Estimates, from a fitted model

# ML-estimated linear thermal expansion coefficient [10⁻⁶ K⁻¹]; ML-estimated enthalpy of formation from the elements [eV/atom]; ML-estimated Debye temperature [K]
P0.3Ga0.7 (No. 63), 13.7 -0.24 330
C5H2KO4, 31.0 -0.73 300
Te0.05Si0.95O2, 10.5 -3.02 540
La1.83Ba0.17NiO4 (No. 139), 12.8 -2.98 390
TaC0.846B0.094, 6.5 -0.71 530
Sr0.8Ca0.2CO3, 21.8 -2.53 420
HoMo2Si2C, 8.2 -0.54 410
Al2.01SiO4.43F1.39H0.61, 7.4 -3.28 800